1. TiAl(101) deposited on fluorite-type ThO₂(110): ML-r2SCAN+rVV10 with HSE06 band edges electron injection barrier 2.01 eV
2. glassy 50.4Ta₂O₅–30.1BaO–19.5GeO₂ (mol%): ML-r2SCAN meta-GGA (remark: a learned potential made the glass) DC dielectric constant 15.8